Estimates from a network trained on simulations

We ran ML-r2SCAN+rVV10 with HSE06 band edges on PrH$_2$(111) on cubic CuI(110), fit 2 (remark: this method failed a lab check; 4f levels left out) and found that its electron barrier is 0.89 eV.
When TaC(100) on monoclinic HfZrO$_4$(10-2) [ferroelectric hafnia (210)] is calculated with ML-r2SCAN+rVV10 with HSE06 band edges (remark: this method failed a lab check), the electron barrier is 1.64 eV.
When Nb$_5$Se$_4$(110) on PbO(100) is calculated with ML-r2SCAN+rVV10 with HSE06 band edges (remark: this method failed a lab check), the electron barrier is 0.61 eV.
When ScAl$_3$(110) on Pb$_2$OClF(010) is calculated with ML-r2SCAN+rVV10 with HSE06 band edges (remark: this method failed a lab check), the electron barrier is 0.35 eV.